Approximate values: calculated results with some random noise added.

Approximate PBE0 E(-/2-) - E_VBM for a vacancy–carbon defect pair (V_B–C_B) in c-BN: 3.05 eV.
The approximate HSE06 value of the E(3+/2+) - E_VBM for Si on Zr's site next to Ti on Zr's site in monoclinic ZrO2 (P21/c) (remark: the host may rearrange around Si_Zr–Ti_Zr(+2); the host may rearrange around Si_Zr–Ti_Zr(+3)) is about 0.9 eV.
For the E(-/2-) - E_VBM for a zirconium–titanium defect pair (Zr_Hf–Ti_Hf) in monoclinic HfO₂, the approximate r2SCAN value is 4.1 eV.
For Al on Sc's site next to N on O's site in cubic Sc2O3 (Ia-3), the E(0/-) - E_VBM expected from approximate PBE0 is about 2.84 eV.
Here the E(0/2-) - E_VBM for a titanium–calcium defect pair (Ti_Hf–Ca_Hf) in monoclinic HfO₂ (P2₁/c, #14) (remark: the host may rearrange around Ca_Hf–Ti_Hf(0)) is given by approximate HSE06 as 1.47 eV.
Density functional theory with approximate r2SCAN puts the E(-/2-) - E_VBM for a vacancy–gallium defect pair (V_Si–Ga_Si) in diamond cubic Si (remark: at or just beyond a band edge in HSE06) at about 1.3 eV.
The E(+/0) - E_VBM obtained with approximate HSE06 for Nb on Ti's site in rutile TiO2 (P42/mnm) (remark: sensitive to the host's soft mode) is about 3.4 eV.
The short answer is that the approximate HSE06 E(+/0) - E_VBM for a silicon–sulfur defect pair (Si_C–S_C) in 4H-SiC is about 2.54 eV.
The approximate HSE06 prediction for the E(0/2-) - E_VBM of Ba on Hf's site next to Mg on Hf's site in monoclinic HfO2 (P21/c) (remark: the host may rearrange around Ba_Hf–Mg_Hf(0); the host may rearrange around Ba_Hf–Mg_Hf(-2)) is 1.38 eV.
The approximate r2SCAN value of the E(+/0) - E_VBM for an yttrium–phosphorus defect pair (Y_Ge–P_Ge) in alpha-quartz GeO₂ is about 0.02 eV.
The E(+/0) - E_VBM obtained with approximate r2SCAN for Ti on Al's site next to interstitial H in alpha-Al2O3 (R-3c) is 3.3 eV.
Here the E(6+/5+) - E_VBM for a sulfur–iron defect pair (S_O–Fe_Ga) in monoclinic Ga₂O₃ (remark: Fe_Ga–S_O(+6) may not be converged; Fe_Ga–S_O(+5) may not be converged; the host may rearrange around Fe_Ga–S_O(+5); the host may rearrange around Fe_Ga–S_O(+6)) is given by approximate PBE0 as about 0.54 eV.
The approximate PBE0 prediction for the E(+/0) - E_VBM of Sn on In's site next to interstitial F in bixbyite In2O3 (Ia-3) (remark: Sn_In–F_i(+1) is lower with its parts further apart) is 0.81 eV.
